ML estimates for possibly hypothetical materials (not simulated directly):

When Mo as a dilute alloying solute in face-centered cubic Au is calculated with ML-r2SCAN, the E_sol relative to the pure solute element is 1.35 eV. When Au as a dilute alloying solute in Zr (P63/mmc) is calculated with ML-r2SCAN, the E_sol relative to the pure solute element is -0.70 eV. We ran ML-r²SCAN+rVV10 on a dilute Mn solute in Bi (R-3m) and found that its E_sol relative to the pure solute element is 1.04 eV. When Ag as a dilute alloying solute in bcc W is calculated with ML-r2SCAN, the E_sol relative to the pure solute element is 2.68 eV. We ran ML-r2SCAN on O as a dilute alloying solute in omega-phase Ti and found that its E_sol relative to the pure solute element is -3.99 eV. We ran ML-r2SCAN on Co as a dilute alloying solute in Hf (P63/mmc) and found that its E_sol relative to the pure solute element is 1.07 eV. We ran ML-r2SCAN on a dilute Si solute in Ag (Fm-3m) and found that its E_sol relative to the pure solute element is 0.88 eV. We ran ML-r2SCAN on Sc as a dilute alloying solute in Al (Pm-3n) and found that its E_sol relative to the pure solute element is -1.16 eV. We ran ML-r2SCAN on Ir as a dilute alloying solute in bct In and found that its E_sol relative to the pure solute element is 0.75 eV. We ran ML-r2SCAN on Cu as a dilute alloying solute in Zn (Im-3m) and found that its E_sol relative to the pure solute element is 0.08 eV. When a dilute Pt solute in Mo (Im-3m) is calculated with ML-r2SCAN, the E_sol relative to the pure solute element is 0.33 eV. When W as a dilute alloying solute in Mn (I-43m) is calculated with ML-r2SCAN, the E_sol relative to the pure solute element is 0.30 eV. We ran ML-r2SCAN on Bi as a dilute alloying solute in bcc Co and found that its E_sol relative to the pure solute element is 2.67 eV. We ran ML-r²SCAN+rVV10 on a dilute B solute on C's site in C (R-3m) and found that its E_sol relative to the pure solute element is 0.94 eV. We ran ML-r2SCAN on P as a dilute alloying solute in Ca (Im-3m) and found that its E_sol relative to the pure solute element is -1.92 eV. We ran ML-r2SCAN on Si as a dilute alloying solute in Nd (P63/mmc) and found that its E_sol relative to the pure solute element is -0.99 eV. We ran ML-r2SCAN on In as a dilute alloying solute in Te (Im-3m) and found that its E_sol relative to the pure solute element is -0.68 eV. When Cr as a dilute alloying solute in Re (P63/mmc) is calculated with ML-r2SCAN, the E_sol relative to the pure solute element is 0.09 eV.